According to ML-r²SCAN, the alumina/Pd3Ba interface, with 4.5 O/nm² at the interface (remark: a learned potential made the glass; this method failed a lab check) has an effective work function of 4.46 eV.